Estimated by a model fitted to DFT

Q: What does estimated r2SCAN give for the +1 state of Mn_int in 4H-SiC?
A: The hopping barrier for long-range diffusion is 3.26 eV.